Estimates from a network trained on simulations for known or invented materials:

ML-DFT-r2SCAN run on tetragonal CuHg₂InS₄ in I4̄2m, at 300 K finished: frequency at 50% cumulative lattice thermal conductivity = 38.3 cm^-1
ML-r2SCAN+rVV10 run on orthorhombic cesium cadmium trichloride in Pnma, at 300 K finished: frequency at 50% cumulative lattice thermal conductivity = 27.8 cm^-1
ML-DFT-r2SCAN run on C4H7N5O2 in P21/c, at 300 K finished: frequency at 50% cumulative lattice thermal conductivity = 53.6 cm^-1
ML-r2SCAN+U run on trigonal F₆PtSi in P3̄1c, at 300 K finished: frequency at 50% cumulative lattice thermal conductivity = 47.4 cm^-1